Output of a DFT surrogate for real and hypothetical materials.

With ML-r2SCAN, we obtain for Cu₃TaTeSe₂S (Cm, #8) (calculated at 300 K) a lattice part of the thermal conductivity along c of 4.4 W/m·K.

With ML-r2SCAN, we obtain for Sr₂ScO₃Br (P4/nmm, #129) (calculated at 300 K) a lattice part of the thermal conductivity along c of 0.96 W/m·K.